Crystal & Symmetry & Theory & Elastic constant (C44) [GPa] \\
\hline
cubic Mg$_{3}$Pt$_{2}$Ir & Fd$\bar{3}$m, #227 & ML-DFT-r2SCAN & 71 \\
triclinic H$_{2}$NiInF$_{7}$ & P$\bar{1}$, #2 & ML-r2SCAN+U & 28 \\
YbIr3B2 & P6/mmm & ML-DFT-r2SCAN & 148 \\
Y2Au2Sn3 & C2/m & ML-DFT-r2SCAN & 38 \\
LiInS2 & R3 & ML-DFT-r2SCAN & 16 \\
Mg4Ir2Bi5 & P2/m & ML-DFT-r2SCAN & 10 \\
cubic Ni$_{5}$ZnAl$_{4}$ & Pm$\bar{3}$m, #221 & ML-DFT-r2SCAN & 131 \\
tetragonal Mg$_{8}$Zn$_{10}$Bi$_{3}$Rh$_{6}$C$_{6}$ & P4/nmm, #129 & ML-DFT-r2SCAN & 33 \\
tetragonal Ni$_{2}$Rh$_{3}$AuGa$_{4}$ & P$\bar{4}$m2, #115 & ML-DFT-r2SCAN & 71 \\
LaInS2 & P63/mmc & ML-r2SCAN+rVV10 & 19 \\
cubic CaSc$_{6}$Se$_{8}$ & Fm$\bar{3}$m, #225 & ML-DFT-r2SCAN & 37 \\
Bi3Sc5S12 & C2/m & ML-DFT-r2SCAN & 29 \\
tetragonal CePtSe & I4$_{1}$md, #109 & ML-DFT-r2SCAN & 26 \\
monoclinic In$_{4}$SbAsPN & P2$_{1}$/m, #11 & ML-DFT-r2SCAN & 31 \\
orthorhombic CaNb$_{2}$NiGe$_{2}$C & Amm2, #38 & ML-DFT-r2SCAN & 75 \\
orthorhombic Ba$_{4}$Sr$_{2}$Cu$_{5}$FeMg$_{14}$ & Cmmm, #65 & ML-r2SCAN+U & 16 \\